Approximate values from a learned model (not calculations)

According to ML-DFT-r2SCAN, orthorhombic LiPbFeO$_{4}$ (Imma) has an electron band mass of 0.55 m_0.
According to ML-r2SCAN+rVV10, orthorhombic Bi$_{2}$GeS$_{4}$ (Pnma) has an electron band mass of 0.37 m_0.
At the ML-DFT-r2SCAN level, tetragonal KNaLiPSe$_{4}$ (I$\bar{4}$) shows an electron band mass of 0.64 m_0.
At the ML-DFT-r2SCAN level, triclinic Ba$_{3}$Ca$_{3}$Ti$_{4}$Nb$_{2}$O$_{19}$ (P1) shows an electron band mass of 0.79 m_0.
According to ML-r2SCAN+rVV10, monoclinic ZnTeO$_{3}$·H$_{2}$O (P2$_{1}$/c) has an electron band mass of 1.89 m_0.
At the ML-r2SCAN+rVV10 level, monoclinic Na$_{2}$Tl$_{2}$P$_{2}$S$_{6}$ (C2/m) shows an electron band mass of 0.54 m_0.
According to ML-r2SCAN+rVV10, trigonal C$_{12}$H$_{21}$N$_{2}$LiS (P3m1) has an electron band mass of 3.1 m_0.
At the ML-DFT-r2SCAN level, monoclinic KPBS$_{4}$ (P2$_{1}$/m) shows an electron band mass of 1.21 m_0.
At the ML-DFT-r2SCAN level, monoclinic Li$_{6}$AtBr$_{5}$ (C2/m) shows an electron band mass of 0.34 m_0.
At the ML-DFT-r2SCAN level, monoclinic CdSb$_{2}$Se$_{2}$S$_{2}$ (Cc) shows an electron band mass of 0.42 m_0.
According to ML-r2SCAN+U+rVV10, tetragonal Cs$_{4}$MnSbCl$_{12}$ (P4/mmm) has an electron band mass of 2.08 m_0.
According to ML-r2SCAN+rVV10, CsMgTeBr (P-42m) has an electron band mass of 0.31 m_0.
According to ML-r2SCAN+rVV10, monoclinic Tl$_{2}$CaIn$_{2}$Cl$_{6}$ (C2/m) has an electron band mass of 0.57 m_0.
At the ML-DFT-r2SCAN level, monoclinic Be$_{2}$VN$_{3}$ (Cc) shows an electron band mass of 0.84 m_0.
According to ML-DFT-r2SCAN, orthorhombic Cs$_{2}$Zr$_{2}$O$_{5}$ (Pnna) has an electron band mass of 1.12 m_0.
According to ML-DFT-r2SCAN, SnGe2O6 (C2) has an electron band mass of 0.44 m_0.
According to ML-DFT-r2SCAN, KVO2(WO4)·3H2O (P21) has an electron band mass of 9.9 m_0.
At the ML-r2SCAN+U level, orthorhombic BaInO$_{2}$Br (Cmcm) shows an electron band mass of 0.38 m_0.
According to ML-DFT-r2SCAN, triclinic NaHSeO$_{3}$ (P$\bar{1}$) has an electron band mass of 1.72 m_0.
According to ML-DFT-r2SCAN, hexagonal AlTa$_{3}$O$_{6}$ (P6$_{3}$/mcm) has an electron band mass of 1.27 m_0.
At the ML-r2SCAN+rVV10 level, monoclinic K$_{2}$Li$_{2}$ThTe$_{4}$ (C2/m) shows an electron band mass of 0.71 m_0.
At the ML-r2SCAN+U level, orthorhombic Ba$_{2}$CoV$_{2}$O$_{8}$ (Cmce) shows an electron band mass of 5.0 m_0.
At the ML-DFT-r2SCAN level, monoclinic BiB$_{3}$O$_{6}$ (bismuth triborate) (P2$_{1}$) shows an electron band mass of 1.43 m_0.
At the ML-DFT-r2SCAN level, FrOCV (Ima2) shows an electron band mass of 1.30 m_0.